Formula  Theory  Density ρ [g/cc]
a-Si0.6Al0.26Y0.14O0.9N0.6  an ML model of a learned potential  3.18
a-S44Se38Ge18  an ML model of a learned potential  3.07
a-Ta2O5-TiO2-SiO2 (molar ratio 35.1:45.9:18.9)  an ML model of a learned potential  5.28
a-SiO2-La2O3-Al2O3 (molar ratio 90.7:4.4:4.9)  an ML model of a learned potential  2.54
a-SiO2-Ta2O5-Y2O3 (molar ratio 73.4:22.2:4.4)  an ML model of a learned potential  4.12
a-Ge20S60Sb20  an ML model of a learned potential  3.42
amorphous Ge19Pd13Se68  an ML model of a learned potential  4.16
a-S54As20Ge16Ga10  an ML model of a learned potential  3.25
a-Si0.73La0.27O1.18N0.46  an ML model of a learned potential  3.79
a-SiO2-Ta2O5-TiO2 (molar ratio 78.6:15.6:5.8)  an ML model of a learned potential  3.52
a-SrO-SiO2-MgO (molar ratio 76:20:4)  an ML model of a learned potential  4.10
a-As37Te35Sb28  an ML model of a learned potential  5.70
a-SiO2-MgO-La2O3 (molar ratio 50.3:47.2:2.6)  an ML model of a learned potential  2.87
amorphous Si87Zn13 oxynitride with 37% N  an ML model of a learned potential  2.75
a-Si0.74Al0.2Sc0.06O1.08N0.53  an ML model of a learned potential  2.71
a-Te44Ge25S25Sb6  an ML model of a learned potential  4.60
a-Te52As34Si9Ge5  an ML model of a learned potential  4.98
amorphous Sb66La34 oxynitride with 36% N  an ML model of a learned potential  5.46
amorphous Ta72Si28 oxide  an ML model of a learned potential  5.36
a-Si33As29S17Se15Ge6  an ML model of a learned potential  3.36
a-Te60As21Ge19  an ML model of a learned potential  5.24
amorphous Si77Sc23 oxide  an ML model of a learned potential  2.44
a-SiO2-BaO-TiO2 (molar ratio 48:40:12)  an ML model of a learned potential  3.79
amorphous S86La14 oxynitride with 38% N  an ML model of a learned potential  3.59